Estimates, from a fitted model

# ML-estimated formation enthalpy [eV/atom]
intermetallic InCo3 = 0.02
thallium silver selenide (TlAg9Se5) = -0.15
Te3PbI8 = -0.20
lanthanum silicide (LaSi3) = -0.51
intermetallic Pr3Ga (space group P6_3/mmc, No. 194) = -0.39
TbBrO = -3.27
aluminum monosulfide = -1.22
intermetallic Rh2TiGa = -0.88